Sc3ThZrCN4 in P21/m, (30-1) surface
functional: ML-r²SCAN
surface energy: 1.07 J/m2